Estimates from a network trained on simulations for real and hypothetical materials (not simulated directly):

With ML-r2SCAN meta-GGA, we obtain for LiNb3O8 (lithium triniobate) (Ibam) an average energy of the polar longitudinal-optic modes of 79 meV.
Calculations on Ba3Y2Zn2O8 (Fd-3m) with ML-r2SCAN meta-GGA yield an average energy of the polar longitudinal-optic modes of 51 meV.
Calculations on Ba3SrS4 (Cc) with ML-r2SCAN+rVV10 and r2SCAN yield an average energy of the polar longitudinal-optic modes of 32 meV.
Calculations on In3NF6 (Pbcm) with ML-r2SCAN meta-GGA yield an average energy of the polar longitudinal-optic modes of 46 meV.